Estimates, from a fitted model

# ML-estimated band gap [eV]; ML-estimated high-frequency dielectric constant; ML-estimated room-temperature thermal conductivity [W/(m K)]; ML-estimated Debye characteristic temperature [K]
Nb0.25Hf0.75S2 0.78, 11, 3.8, 240
Rb6LiMn3GaS8 2.7, 3.9, 0.9, 210
Tl2.88K0.12PdCl5 1.6, 4.5, 0.54, 120
SbSeCl (space group C2/m) 1.9, 8, 1.1, 170
Cs2TeAg2Se0.2S3.8 (space group P42/mcm) 1.9, 5.1, 0.36, 150
K3Ta2PS11 2.3, 4.7, 1.0, 200
Zn2SiSe4 3.0, 6.3, 2.3, 260
LiFeAs2O7 2.5, 3.5, 4.2, 460